{"compound": "Al4SnO7", "space_group": "Pnma, orthorhombic", "method": "ML-HSE", "predicted band gap [eV]": 4.57}
{"compound": "In4Ba3O9", "space_group": "R-3m, rhombohedral", "method": "ML-HSE", "predicted band gap [eV]": 3.03}
{"compound": "C16H13NO6W", "space_group": "P-1", "method": "ML-HSE", "predicted band gap [eV]": 3.18}
{"compound": "VKCsPH4O8", "space_group": "P21/c, monoclinic", "method": "ML-GW (G0W0@r²SCAN)", "predicted band gap [eV]": 5.97}
{"compound": "Ga2Ca3N4", "space_group": "C2/c, monoclinic", "method": "ML-GW (G0W0@r²SCAN)", "predicted band gap [eV]": 3.54}
{"compound": "Zn4Sr3As2Te4", "space_group": "I4/mmm, tetragonal", "method": "ML-HSE", "predicted band gap [eV]": 0.64}
{"compound": "Hg8CuFe3Ga4F16", "space_group": "Pmm2, orthorhombic", "method": "ML-HSE", "predicted band gap [eV]": 0.00}
{"compound": "C5H13S3O3", "space_group": "P-1, triclinic", "method": "ML-HSE", "predicted band gap [eV]": 4.87}
{"compound": "Al4Ac4CaRa7Te20", "space_group": "P63/m, hexagonal", "method": "ML-HSE", "predicted band gap [eV]": 2.19}
{"compound": "Pm31CaN31S", "space_group": "I4mm, tetragonal", "method": "ML-HSE", "remark": "4f levels left out", "predicted band gap [eV]": 0.75}
{"compound": "PtGa2V2Te7", "space_group": "R3m", "method": "ML-HSE", "predicted band gap [eV]": 0.69}
{"compound": "KV2O7Sc", "space_group": "Pnma, orthorhombic", "method": "ML-HSE", "predicted band gap [eV]": 4.41}